compound & symmetry & method & α at 589 nm (direct transitions only) [per μm] \\
\hline
Bi2TeSe2 & P-3m1 & ML-r2SCAN shifted to the HSE06 gap & 43 \\
orthorhombic Mg6Ge2Si & No. 71 & ML-r2SCAN shifted to the HSE06 gap & 2 \\
YTeI & P21/c & ML-r2SCAN+rVV10 shifted to the HSE06 gap & 0 \\
Au2P2S6 & R-3 & ML-r2SCAN+rVV10 shifted to the HSE06 gap & 5 \\